These calculated values have been blurred a little, so none is exact

[approximate HSE06] HfZrO4 in Pc, Al_Zr-W_Hf pair, an ordered alloy: binding energy (positive if they attract) (Al_Zr(-1) + W_Hf(+2) → Al_Zr–W_Hf(+1)) = 0.79 eV
[approximate HSE06] InGaZnO4 in P2/m, Sn on the Ga sublattice paired with Sn occupying one Ga site at nearest-neighbour distance, an ordered alloy: binding energy for all-neutral constituents = -0.2 eV
[approximate HSE06] α-Al2O3, substitutional C on the Al site immediately neighbouring the La_Al substitutional defect (remark: C_Al–La_Al(+3) may not be converged; the host may rearrange around C_Al–La_Al(+3)): binding energy (positive if they attract) (C_Al(+2) + La_Al(+1) → C_Al–La_Al(+3)) = 0.26 eV
[approximate HSE06] monoclinic HfO2, substitutional nitrogen on the oxygen sublattice next to a vacancy on the oxygen site: binding energy (positive if they attract) (between neutral defects) = 2.64 eV
[approximate HSE06] 4H-SiC in P63mc, complex of Cl substituting for C and substitutional N on the C sublattice: energy gain upon Cl_C(+2) + N_C(+1) → Cl_C–N_C(+3) = -0.46 eV
[approximate HSE06] wurtzite GaN, F on N's site next to Zn on Ga's site: charge-conserving binding energy for F_N(0) + Zn_Ga(-1) → F_N–Zn_Ga(-1) = 0.21 eV
[approximate HSE06] zinc-blende InP in F-43m, first-neighbour pair formed by the V_In defect and Si on the In sublattice (remark: Si_In–v_In(+1) can rearrange into a lower defect; the host may rearrange around Si_In–v_In(+1); Si_In–v_In can rearrange into a lower defect; v_In(0) can rearrange into a lower defect; the host may rearrange around v_In(0); v_In can rearrange into a lower defect): binding energy with the Fermi level at the valence band's top = -0.05 eV
[approximate HSE06] hexagonal La2O3, Hf atom occupying a La site next to Hf on the La site: binding energy (positive if they attract) (Hf_La(-1) + Hf_La(-1) → Hf_La–Hf_La(-2)) = 0.55 eV
[approximate HSE06] silicon, 1NN complex of Mn at an interstitial site with Au occupying one Si site: binding energy for all-neutral constituents = 1.86 eV
[approximate HSE06] bixbyite In2O3, Sn occupying one In site with Zn on the In sublattice as its nearest neighbour: binding energy (positive if they attract) (Fermi level at mid-gap) = 0.82 eV
[approximate HSE06] BN in F-43m, nearest-neighbour pair of Mg on the B sublattice and the Be_B substitutional defect: binding energy of the complex formed via Be_B(-1) + Mg_B(0) → Be_B–Mg_B(-1) = 0.48 eV
[approximate HSE06] C in Fd-3m, Si on the C sublattice in the first coordination shell of S at a site normally held by C: binding energy for S_C(0) + Si_C(0) → S_C–Si_C(0) = -0.19 eV
[approximate HSE06] germanium, Li interstitial adjacent to substitutional Sn on the Ge site: binding energy for all-neutral constituents = 0.47 eV